Surrogate-model predictions

We ran ML-r²SCAN+rVV10 on Na3OCl (110) [Pm-3m]/LiTa3O8 (110) [C2/c] and found that its work of separation (WoS) is 0.63 J m-2.
When P63/mmc CuS(0001) on R-3m Bi2GeTe4(0001) is calculated with ML-r²SCAN+rVV10 (remark: this method failed a lab check: work of separation), the work of separation (WoS) is 0.59 J m-2.
We ran ML-r²SCAN+rVV10 on tetrapalladium sulfide (100) [P-42_1c]/magnesium indium sulfide (100) [Fd-3m] (remark: this method failed a lab check: work of separation) and found that its work of separation (WoS) is 1.86 J m-2.
When LiTa3O8 (110) [C2/c]/dicalcium germanide (001) [Pnma] is calculated with ML-r²SCAN+rVV10, the work of separation (WoS) is 1.52 J m-2.